# Neural-network predictions for possibly hypothetical materials

Task: estimate the ML-r2SCAN with HSE06 band edges result for strontium substituting for potassium in K3BP2 (P21/c) (growth conditions most conducive to defect formation) (remark: further charges may be stable).
Answer: defect formation energy of the +1 charge state for E_F at the valence band edge -0.72 eV

Q: What does ML-r2SCAN give for ZnGeSbP (Cc) (at 300 K)?
A: The 100 × κ_C/(κ_P + κ_C) is 0.4.